Ba2YInSe5 in Cmc21, (010) surface, from the bulk band edges by ML-HSE06 → ionization energy 6.37 eV
amorphous Ga<sub>39</sub>Te<sub>23</sub>Se<sub>38</sub> by ML-r2SCAN+rVV10 (remark: a learned potential made the glass) → Young's modulus 32.8 GPa
Pt(111)/Nb<sub>3</sub>N<sub>5</sub>(001) [Cmcm] contact, coincidence cell 2 by ML-r2SCAN+rVV10 with HSE06 band edges (remark: this method failed a lab check) → electron barrier 0.64 eV
VZn<sub>3</sub> deposited on AlGaAs<sub>2</sub>(001) by ML-r2SCAN → interface energy 0.88 J/m²